Formula & Symmetry & System & Theory & Remark & Transition level below conduction band (+1/0) [eV] \\
\hline
CsCuZnSe2 & Cmme & point defect Br_Se & ML-r2SCAN with HSE06 band edges & further charges may be stable & 0.67 \\
Cs4Te2Se2S & R-3m & As on Se's site & ML-HSE06 & further charges may be stable & 1.49 \\
Fe2O3 & Pbcn & Cl on O's site & ML-r2SCAN with HSE06 band edges & further charges may be stable & 0.28 \\
Rb4ThMo4O16 & C2/c & interstitial H & ML-HSE06 & further charges may be stable & 1.43 \\